Estimated by a model fitted to DFT

Formula	Theory	Remark	Ideal work of separation [J m-2]
Pmmn Cu3Sn(001) on C2/m Al2O3(100)	estimated r²SCAN+rVV10	this method failed a lab check: work of separation	0.41
Cs(100)/MgSiAs2(101)	estimated r²SCAN+rVV10	this method failed a lab check: work of separation	1.06
Ag(110)/BaNbO3(110)	estimated r²SCAN+rVV10	-	1.2
Nb2Se3(10-1)/TaP(001)	estimated r²SCAN+rVV10	-	2.75
CoAl(100)/CdP2(010)	estimated r²SCAN+rVV10	this method failed a lab check: work of separation	3.37
Ti3AlN(110)/AlGaAs2(100) [zincblende (110)]	estimated r²SCAN+rVV10	this method failed a lab check: work of separation	3.4
BaSnO3(110)/K2SiF6(110)	estimated r²SCAN+rVV10	-	0.63
NbIr3(111)/Ta(111)	estimated r²SCAN+rVV10	-	4.87
VN(100)/tetragonal GeO2(100)	estimated r²SCAN+rVV10	this method failed a lab check: work of separation	1.26
NdSe(100)/TlAsS2(001)	estimated r²SCAN+rVV10	this method failed a lab check: work of separation	1.1
MgAg(100)/V3S(110)	estimated r²SCAN+rVV10	-	2.29
Ni3C(01-12)/Mo2C(010)	estimated r²SCAN+rVV10	-	5.12
K2PtS2(011)/BaMgF4(010)	estimated r²SCAN+rVV10	-	0.61
Pnma LaScO3(111) on R-3m KHoS2(10-14)	estimated r²SCAN+rVV10	-	1.1
Sb2Te(0001)/Si(110)	estimated r²SCAN+rVV10	this method failed a lab check: work of separation	0.98
Hf(10-11)/ZrSi2(021)	estimated r²SCAN+rVV10	-	3.58
ZnTe(100)/Xe(100)	estimated r²SCAN+rVV10	-	0.18
WSi2(110)/Cs2Se3(110)	estimated r²SCAN+rVV10	this method failed a lab check: work of separation	1.1
HoAs(100)/TaBO4(110)	estimated r²SCAN+rVV10	this method failed a lab check: work of separation	0.86
NaHF2(01-12)/SrCaSn(100)	estimated r²SCAN+rVV10	-	0.68
NbAs2(001)/Rh2P(111)	estimated r²SCAN+rVV10	-	2.92
Cmcm YGe(010) on Fm-3m CaF2(110)	estimated r²SCAN+rVV10	this method failed a lab check: work of separation	1.12
IrSi(010)/ZrMo2(111)	estimated r²SCAN+rVV10	-	4.88
Pm-3n V3Sb(100) on Pm-3m Ca3PN(110)	estimated r²SCAN+rVV10	this method failed a lab check: work of separation	2.09